Task: estimate the ML-r²SCAN result for Pt5 Si2 Zn1 (Cmmm).
Answer: C13 170 GPa